According to ML-r2SCAN meta-GGA, amorphous 38.4Al₂O₃-26.8Y₂O₃-13.4Ta₂O₅-21.4SiO₂ (mol%) (remark: a learned potential made the glass) has a formation energy of -3.30 eV atom⁻¹.

At the ML-r2SCAN meta-GGA level, Al₂₄FeGa₇N₃₂(100) (Cm) shows a surface energy of 2.35 J m⁻².

At the ML-r2SCAN meta-GGA level, ordered Hf₂In₂.₅Al₀.₅(121) (P4/m) shows a work function of 4.24 eV.

At the ML-r²SCAN+U level, MgTi₄O₁₀·4H₂O (P-1) shows an elastic shear modulus of 34.0 GPa.